Estimates for ideal, clean interfaces

Formula	Method	Remark	Result
PtIn2(111) on CoSi2(111)	estimated r2SCAN+rVV10	-	ideal work of separation (W_sep) 1.76 J/m^2
Ag(111) on DyH2(110)	estimated r2SCAN+rVV10	-	ideal work of separation (W_sep) 1.56 J/m^2
Hf(0001) coating on SrO(110)	estimated r2SCAN+rVV10	this method failed a lab check: a work of adhesion's change between two substrates	separation work 2.33 J/m^2
B6P(01-12) on LiO(0001)	estimated r2SCAN+rVV10	-	ideal work of separation (W_sep) 1.38 J/m^2
Ta(110) coating on C-terminated W2C(110)	estimated r2SCAN+rVV10	this method has passed no lab check, and failed one on pairs that react	separation work 4.69 J/m^2
HfTe5(010) on CaZn2P2(0001)	estimated r2SCAN+rVV10	this method failed a lab check: work of separation	ideal work of separation (W_sep) 0.3 J/m^2
Pm-3m TmIn3(100) on P6/mmm HfB2(10-11)	estimated r2SCAN+rVV10	-	ideal work of separation (W_sep) 2.6 J/m^2
cubic ZrO2(110) on SrIn2P2(0001)	estimated r2SCAN+rVV10	-	ideal work of separation (W_sep) 0.86 J/m^2
Li(110) on HfSiO4(101) (zircon structure)	estimated r2SCAN+rVV10	this method failed a lab check: a work of adhesion's change between two substrates	separation work 1.86 J/m^2
CsAu(110) on LiZnN(110)	estimated r2SCAN+rVV10	-	ideal work of separation (W_sep) 0.75 J/m^2
Pm-3m ScAl3(110) on P42/mnm GeO2(101)	estimated r2SCAN+rVV10	this method failed a lab check: work of separation	ideal work of separation (W_sep) 3.19 J/m^2
Pd(111) coating on Mo2N(001)	estimated r2SCAN+rVV10	this method has passed no lab check, and failed one on pairs that react	separation work 3.77 J/m^2